At the ML-r²SCAN+rVV10 level, Cd8P2I5Br5 [Fmm2] shows a bulk modulus K of 20.1 GPa.
According to ML-r2SCAN meta-GGA, ZrNb2Si2 [P4/mbm, #127] has a bulk modulus K of 183 GPa.
According to ML-DFT (PBEsol), Ti2Mg [Cmc21, #36] has a bulk modulus K of 81 GPa.
At the ML-r2SCAN meta-GGA level, Ba2PtTi2 [C2/c, #15] shows a bulk modulus K of 29.4 GPa.
At the ML-r2SCAN meta-GGA level, Ti3AlGaGe2O13 [R3, #146] shows a bulk modulus K of 230 GPa.
At the ML-r2SCAN meta-GGA level, TaNb4Fe15Si6Ge3 [R-3m] shows a bulk modulus K of 206 GPa.
At the ML-r2SCAN meta-GGA level, HfTiRh2 [Cmcm, #63] shows a bulk modulus K of 190 GPa.
At the ML-r2SCAN meta-GGA level, Lu15ScO16Se8 [Cm] shows a bulk modulus K of 110 GPa.